Surrogate-model predictions

Crystal, Method, Remark, W_sep [J/m2]
rock-salt NbN(100)/cubic OsSi(100), estimated r²SCAN+rVV10, this method failed a lab check: work of separation, 3.48
orthorhombic Cd₂GeAs₄(100)/orthorhombic AgCu₂PS₄(010), estimated r²SCAN+rVV10, -, 0.6